Estimates, from a fitted model

# ML-estimated θ_D [kelvin]; ML-estimated bulk modulus [GPa]
Mo₅SnB₂ is 431, 247
PrAl₂Pt₅ is 270, 176
Mo₀.₇Re₄.₃Si₃ is 359, 279
CaSi₄ is 493, 74
YbCoAs is 258, 102
MgPbS is 186, 45.6
BaSn₂Bi₂ is 154, 40.1
Ca₂LiAl₀.₇Ga₀.₃Ge₂ is 359, 51